About these data: all values are estimated by a machine-learned model of the named method and are neither calculated nor measured. Some random noise has been added.

For a system consisting of a pair of adjacent defects in La2O3 (P-3m1) comprising the Pt-on-La substitution and one Zr atom in an interstitial position (remark: all defects neutral), the ML-estimated HSE06 defect-pair binding energy is 4.7 eV.
For reference, the ML-estimated r2SCAN segregation energy per dopant atom for a single Hf interstitial at the Si(001) face beneath a layer of amorphous Al2Ti2O7 (remark: an idealized interface; a learned potential made the glass) is -2.20 eV.
The dopant segregation energy for substitutional In at the plane of contact between Mo3Si and Ge(001) (remark: an idealized interface), according to ML-estimated r2SCAN, is -0.62 eV.
Note that the ML-estimated r2SCAN interface segregation energy (lowest-energy interface site minus semiconductor bulk site) for interstitial Ta at the buried interface of Ti2Pd-covered Si(110) (remark: an idealized interface) is about -3.3 eV.
For the neutral-state binding energy of Sr substituting for Si adjacent to substitutional Y on the Ge site in SiGe (F-43m), ML-estimated HSE06 yields about 2.69 eV.
Based on ML-estimated r2SCAN, the relaxed separation work (lower of the values for leaving the impurity on the film or on the substrate) for the Fe(110)-on-Ni2Si(210) (Co2Si structure) interface carrying 4.8 H atoms per square nanometre (remark: not checked against measurements) is estimated at about 3.6 J/m².
Note that the ML-estimated r2SCAN segregation energy (negative when the best interface site is more stable than a site inside the semiconductor) for N at an interstitial site at the interface of Ba on SiGe(110) (remark: an idealized interface) is -2.5 eV.
